A fitted model's guesses for real and hypothetical materials

crystal, space group, system, functional, remark, result
Zr3Si2 on BAs(001), -, -, ML-r²SCAN with HSE06 band edges, this method failed a lab check, n-type Schottky barrier height 1.10 eV
"cubic Na2S(110) on top of tetragonal ZnF2(100), coincidence cell 2", -, -, ML-r²SCAN+rVV10, this method failed a lab check, work of separation W_sep 0.96 J/m2
a-Si0.9Zn0.1O1.9 on top of Ge, -, -, ML-r²SCAN with hybrid band edges, a learned potential made the glass; this method failed a lab check, CBO (insulator relative to the semiconductor) 3.92 eV
AlAs, "P63mc, no. 186", "Mn-for-Al substitution, in the growth regime where the defect forms most readily", ML-r²SCAN+rVV10 with HSE06 band edges, further charges may be stable, midgap formation energy 0.43 eV